# Machine-learning estimates for materials that may not exist (not simulated directly)

ML-r2SCAN+rVV10 with HSE06 band edges run on Ga2SeS2 in Cc, S vacancy, in the growth that favours it most (remark: further charges may be stable) finished: formation energy with the Fermi level at midgap = 1.02 eV
ML-r2SCAN+rVV10 with HSE06 band edges run on cubic Ag₃TaTeSe₃ in P-43m, vacant Ag site (Va_Ag), defect formation energy minimized over growth conditions (remark: further charges may be stable) finished: formation energy with the Fermi level at midgap = 0.12 eV
ML-r2SCAN with HSE06 band edges run on MgCu2O2 in I41/amd, interstitial O, in the growth that favours it most (remark: further charges may be stable) finished: formation energy with the Fermi level at midgap = 1.24 eV
ML-r2SCAN+rVV10 with HSE06 band edges run on tetragonal AlPS₄ in P-42c, Ti atom occupying an Al lattice site (Ti_Al), defect formation energy minimized over growth conditions (remark: further charges may be stable) finished: formation energy with the Fermi level at midgap = 1.21 eV
ML-r2SCAN with HSE06 band edges run on YAM (Al₂Y₄O₉), Be in an interstitial position (Beᵢ), defect formation energy minimized over growth conditions (remark: further charges may be stable) finished: formation energy with the Fermi level at midgap = -1.14 eV
ML-r2SCAN with HSE06 band edges run on Sr2CoTaO6 in Fm-3m, W on Ta's site, in the growth that favours it most (remark: further charges may be stable) finished: formation energy with the Fermi level at midgap = 0.00 eV
ML-r2SCAN with HSE06 band edges run on monoclinic CuLaTeS in P2₁/c, vacant Te site (Va_Te), defect formation energy minimized over growth conditions (remark: further charges may be stable) finished: formation energy with the Fermi level at midgap = 2.46 eV
an ML model of the study of a defect (r2SCAN, against HSE06's band edges) run on BeSi2CN2 in I-4m2, Li on Be's site (remark: further charges may be stable) finished: defect formation energy (DFE) with EF at the center of the band gap, under defect-favoring growth conditions = 1.55 eV
an ML model of the study of a defect (r2SCAN+rVV10, against HSE06's band edges) run on monoclinic ordered Si₀.₇₅Ge₀.₂₅As₄Se₅.₂₅S₁.₇₅ in P2₁, antisite Ge on the S sublattice (Ge_S) (remark: further charges may be stable) finished: defect formation energy (DFE) with EF at the center of the band gap, under defect-favoring growth conditions = 1.77 eV
an ML model of the study of a defect (r2SCAN+rVV10, against HSE06's band edges) run on Sc3Se5 in P-1, Zn on Sc's site (remark: further charges may be stable) finished: defect formation energy (DFE) with EF at the center of the band gap, under defect-favoring growth conditions = 0.78 eV
an ML model of the study of a defect (r2SCAN, against HSE06's band edges, with one trapped carrier's self-interaction removed) run on monoclinic Rh₂PtK₂O₆ in C2/m, Ru in an interstitial position (Ruᵢ) (remark: further charges may be stable) finished: defect formation energy (DFE) with EF at the center of the band gap, under defect-favoring growth conditions = 5.71 eV
ML-r2SCAN with HSE06 band edges run on Ca2ScSbO6 in P21/c, interstitial H, in the growth that favours it most (remark: further charges may be stable) finished: formation energy with the Fermi level at midgap = 1.05 eV